Estimates for ideal, clean interfaces

Calculations on Pnma Pt3Ge2(100) on R3m KNO3(11-20) with estimated r2SCAN+rVV10 (remark: this method failed a lab check: work of separation) yield a work of separation of 0.54 J/m².

With estimated r2SCAN+rVV10, we obtain for Ca (111) on a BaAg$_{5}$ (0001) substrate a work of separation of 1.73 J/m².

With estimated r2SCAN+rVV10, we obtain for Im-3m Nb(110) on I4/mmm BaO2(001) (remark: this method failed a lab check: work of separation) a work of separation of 5.61 J/m².

Calculations on SrHfO$_{3}$ (010) on a K$_{2}$MgH$_{4}$ (001) substrate with estimated r2SCAN+rVV10 yield a work of separation of 1.55 J/m².

With estimated r2SCAN+rVV10, we obtain for Ag(111) on CaO(110) (rock salt structure) (remark: this method failed a lab check: a work of adhesion's change between two substrates) a work of separation of 1.21 J/m².

With estimated r2SCAN+rVV10, we obtain for NbGa$_{3}$ (101) on a CoSi$_{2}$ (111) substrate a work of separation of 2.82 J/m².

Calculations on Ta$_{4}$AlC$_{3}$ (0001) on a CoGe$_{2}$ (110) substrate with estimated r2SCAN+rVV10 yield a work of separation of 4 J/m².

Calculations on Ag (001)/NbSi$_{2}$ (0001) with estimated r2SCAN+rVV10 (remark: this method has passed no lab check, and failed one on pairs that react) yield a work of separation of 2.31 J/m².